At the ML-DFT (r2SCAN) level, La3Fe5HfS14 (space group No. 12) (at 300 K) shows a percentage of lattice thermal conductivity from wave-like tunnelling of 17.
According to ML-DFT (r2SCAN), Ca5As4P4 (space group No. 12) (at 300 K) has a percentage of lattice thermal conductivity from wave-like tunnelling of 6.
At the ML-DFT (r2SCAN) level, CuF2 (space group P2/m) (at 300 K) shows a percentage of lattice thermal conductivity from wave-like tunnelling of 6.
At the ML-DFT (r2SCAN) level, Rb2LiTe4AtRh2 (space group P21/c) (at 300 K) shows a percentage of lattice thermal conductivity from wave-like tunnelling of 12.